Estimates for ideal, clean interfaces

* Pnma Ca₂Ge(001) covered by P6₃/mmc Tl(0001): surrogate r2SCAN+rVV10 (remark: this method failed a lab check: work of separation) work of separation 0.95 J/m²